Estimates only: a machine-learned model predicted what each named method would give, and no value below is a calculation or measurement. Some random noise has been added.

The ML-estimated HSE binding energy (positive if they attract) (between neutral defects) for a pair made of arsenic on the gallium site and bromine on the oxygen site (AsGa–BrO) in monoclinic gallium oxide is -1.29 eV.
For the separation energy per unit area (after relaxation, impurity kept on the side that minimizes the energy) for Pt₃Sn(111) on CaF₂(111) (fluorite type) with 10.1 atoms/nm² of O between them (remark: not checked against measurements), the ML-estimated r²SCAN value is about 0.3 J/m^2.
For substitutional Al on the W site adjacent to substitutional Zn on the W site (Al$_\text{W}$–Zn$_\text{W}$) in tungstenite (WS$_2$) (P6$_3$/mmc), we find the ML-estimated HSE binding energy (positive if they attract) (between neutral defects) to be 0.7 eV.
Entry for substitutional Se on the Si site located at the Si(100)/amorphous Y₀.₆B₀.₄O₁.₅ boundary (remark: an idealized interface; a learned potential made the glass): ML-estimated r²SCAN interface segregation energy = -1.54 eV.
Property: pairing energy for neutral pair from neutral constituents (isolated defects minus complex); system: a defect pair of a Ta-on-B substitution and a vanadium interstitial in BN (F-43m, no. 216); ML-estimated HSE value: about 1.6 eV.
The ML-estimated HSE functional places the binding energy (positive if they attract) (between neutral defects) for interstitial Nb next to interstitial Pt in ZrSiO4 (I41/amd) at about 2.1 eV.
Method: ML-estimated HSE; property: E_bind (energy cost of separating the pair) for neutral defects; structure: Nb substituting for Ti next to a Li interstitial in anatase TiO2; value: about 0.6 eV.
